# Learned estimates of DFT results for possibly hypothetical materials (not simulated directly)

[ML-r2SCAN meta-GGA] ThYCaTe3 [P-3m1]: modulus of elasticity in shear = 25.6 GPa
[ML-r2SCAN meta-GGA] Pt3Sb on top of amorphous HfSiO4 (remark: a learned potential made the glass; this method failed a lab check): effective work function = 5.11 eV
[ML-HSE06 hybrid DFT] ThCeSr2As4 [P2/m]: predicted bandgap = 0.88 eV
[ML-r2SCAN meta-GGA] SmPd2Ga2 [I4/mmm]: modulus of elasticity in shear = 24.6 GPa
[ML-r2SCAN meta-GGA] C9H10HoNO9 [P-1]: ε(0) = 5.14
[ML-r2SCAN meta-GGA] bcc Cr, S in dilute solid solution: impurity solution energy relative to its pure element = 1.29 eV
[ML-DD-RSH-CAM] AgSbZnSiS4 [I-4], missing S atom (remark: further charges may be stable): acceptor ionization energy (0/1-) = 1.59 eV
[ML-r2SCAN+rVV10] ZnSn2Sb2 [Immm]: mean linear CTE at 300 K = 18.0 ppm/°C
[ML-HSE06 hybrid DFT] Ba7Hf(BO3)6 [C2/c], Er on Ba's site (remark: further charges may be stable; 4f levels left out): (1+/0) level relative to the valence band maximum = 5.17 eV
[ML-r2SCAN+rVV10] amorphous In38Hf31S31 oxide (remark: a learned potential made the glass): ρ = 6.07 g/cc
[ML-r2SCAN+rVV10] a-Hf-Al-Nb-O (cation ratio Hf:Al:Nb = 61:33:6) (remark: a learned potential made the glass): ρ = 7.54 g/cc
[ML-r2SCAN meta-GGA] SbY on top of amorphous ZrO2 (remark: a learned potential made the glass): unrelaxed Wad = 2.05 J/m²
[ML-DD-RSH-CAM] NbLi3S4 [P-43m], W substituting for Nb (remark: further charges may be stable): acceptor ionization energy (0/1-) = 4.37 eV
[ML-r2SCAN meta-GGA] Ni12ZnIn16 [Cm]: plasma energy = 4.19 eV
[ML-r2SCAN meta-GGA] NiRe on amorphous ZrO2 (remark: a learned potential made the glass): unrelaxed Wad = 2.26 J/m²
[ML-r2SCAN+rVV10 with HSE06 band edges] Sb(0001) on CuBSe2(110) (remark: this method failed a lab check): Schottky barrier Φn = 1.22 eV